Estimates for ideal, clean interfaces

rhombohedral Ni3Se2(11-20) grown on rhombohedral KSmS2(10-14) / ML-estimated r2SCAN+rVV10 (remark: this method failed a lab check: work of separation) / work of separation 1.3 J/m^2
cubic Pd(100) grown on cubic RhSi(110) / ML-estimated r2SCAN+rVV10 / work of separation 3.9 J/m^2
orthorhombic RuSb2(101) grown on cubic Mg3NF3(100) / ML-estimated r2SCAN+rVV10 / work of separation 0.8 J/m^2
Pm-3n V3Sn(100) on P63mc MgTe(11-20) / ML-estimated r2SCAN+rVV10 (remark: this method failed a lab check: work of separation) / work of separation 1.4 J/m^2